ML-HSE06 + spin-orbit coupling gives InAs0.875P0.125/MgSe on InP(110) (remark: this method failed a lab check) a CBO (MgSe − InAs₀.₈₇₅P₀.₁₂₅) of 1.08 eV. ML-HSE06 + spin-orbit coupling predicts that the Al₀.₀₆₂₅In₀.₉₃₇₅As/In₀.₈₁₂₅Al₀.₁₈₇₅As₀.₉₃₇₅P₀.₀₆₂₅ interface, coherently strained to (110)-oriented InP (remark: this method failed a lab check) has a CBO (In₀.₈₁₂₅Al₀.₁₈₇₅As₀.₉₃₇₅P₀.₀₆₂₅ − In₀.₉₃₇₅Al₀.₀₆₂₅As) of 0.18 eV. ML-HSE06 + spin-orbit coupling gives the GaSb/Al₀.₅₆₂₅Ga₀.₄₃₇₅As₀.₃₇₅Sb₀.₆₂₅ interface, coherently strained to (001)-oriented InAs (remark: this method failed a lab check) a CBO (Al₀.₅₆₂₅Ga₀.₄₃₇₅As₀.₃₇₅Sb₀.₆₂₅ − GaSb) of 0.17 eV. ML-HSE06 + spin-orbit coupling gives the In₀.₃₇₅Ga₀.₆₂₅As₀.₈₁₂₅Sb₀.₁₈₇₅/AlSb₀.₈₁₂₅As₀.₁₈₇₅ interface, coherently strained to (001)-oriented InP (remark: this method failed a lab check) a CBO (AlAs₀.₁₈₇₅Sb₀.₈₁₂₅ − In₀.₃₇₅Ga₀.₆₂₅As₀.₈₁₂₅Sb₀.₁₈₇₅) of 0.79 eV. ML-HSE06 + spin-orbit coupling gives the In₀.₉₃₇₅Ga₀.₀₆₂₅As₀.₁₈₇₅P₀.₈₁₂₅/InAs interface, coherently strained to (001)-oriented InP (remark: this method failed a lab check) a CBO (InAs − In₀.₉₃₇₅Ga₀.₀₆₂₅As₀.₁₈₇₅P₀.₈₁₂₅) of -0.39 eV. ML-HSE06 + spin-orbit coupling predicts that the In₀.₆₂₅Ga₀.₃₇₅As₀.₈₁₂₅P₀.₁₈₇₅/Al₀.₄₃₇₅In₀.₅₆₂₅As interface, coherently strained to (001)-oriented AlAs₀.₁₂₅Sb₀.₈₇₅ (remark: this method failed a lab check) has a CBO (In₀.₅₆₂₅Al₀.₄₃₇₅As − In₀.₆₂₅Ga₀.₃₇₅As₀.₈₁₂₅P₀.₁₈₇₅) of 0.43 eV. ML-HSE06 + spin-orbit coupling gives the AlP₀.₁₂₅As₀.₈₇₅/AlAs interface, coherently strained to (001)-oriented In₀.₅Al₀.₅As (remark: this method failed a lab check) a CBO (AlAs − AlAs₀.₈₇₅P₀.₁₂₅) of 0.07 eV. ML-HSE06 + spin-orbit coupling gives the Ga₀.₅In₀.₅As/Al₀.₁₂₅Ga₀.₈₇₅As₀.₃₇₅Sb₀.₆₂₅ interface, coherently strained to (110)-oriented In₀.₆₂₅Al₀.₃₇₅As (remark: this method failed a lab check) a CBO (Al₀.₁₂₅Ga₀.₈₇₅As₀.₃₇₅Sb₀.₆₂₅ − In₀.₅Ga₀.₅As) of 0.66 eV.